Estimated by a model fitted to DFT

Compound & Theory & Remark & Work of separation [J/m²] \\
\hline
fcc Co(100) grown on cubic SrTiO$_{3}$(110) & ML-r²SCAN+rVV10 & this method failed a lab check: work of separation & 1.3 \\
cubic Li$_{2}$Se(111) grown on hexagonal AgCoO$_{2}$(0001) & ML-r²SCAN+rVV10 & - & 1.72 \\
tetragonal FePt(100) grown on hexagonal NiAs(10$\bar{1}$1) & ML-r²SCAN+rVV10 & - & 3.47 \\
cubic Ir$_{3}$Ge$_{7}$(110) grown on cubic Sr$_{3}$SnO(100) & ML-r²SCAN+rVV10 & - & 1.68 \\
tetragonal Mo$_{2}$B(001) grown on cubic BaMoO$_{3}$(100) & ML-r²SCAN+rVV10 & - & 4.61 \\
hexagonal MnTe(0001) grown on rhombohedral TlErS$_{2}$(0001) & ML-r²SCAN+rVV10 & - & 0.37 \\
hexagonal Ru(10$\bar{1}$0) grown on orthorhombic Bi$_{2}$GeO$_{5}$(110) & ML-r²SCAN+rVV10 & this method failed a lab check: work of separation & 1.87 \\
hexagonal LaCu$_{2}$(10$\bar{1}$1) grown on zircon-type HfSiO$_{4}$(101) & ML-r²SCAN+rVV10 & this method failed a lab check: work of separation & 2 \\
La(001) deposited on Mo$_{2}$C(110) & ML-r²SCAN+rVV10 & this method has passed no lab check, and failed one on pairs that react & 3.13 \\
cubic LuS(100) grown on cubic SrPd$_{2}$(100) & ML-r²SCAN+rVV10 & - & 2.07 \\
hexagonal Sr(10$\bar{1}$1) grown on orthorhombic Fe$_{3}$C(010) & ML-r²SCAN+rVV10 & - & 1.8 \\
P63/mmc PtSn(10-11) on Fm-3m PaAs(100) & ML-r²SCAN+rVV10 & - & 2.38 \\
Si(110)/LiCoO₂(101̄4) interface & ML-r²SCAN+rVV10 & - & 1.68 \\
cubic ScPt$_{3}$(100) grown on tetragonal CdSnP$_{2}$(100) & ML-r²SCAN+rVV10 & this method failed a lab check: work of separation & 2.86 \\
P63/mmc TaS2(0001) on P6/mmm HfB2(10-11) & ML-r²SCAN+rVV10 & - & 1.73 \\
Pnma Sr3GeO(100) on Fm-3m Tl2PtCl6(110) & ML-r²SCAN+rVV10 & - & 1.98 \\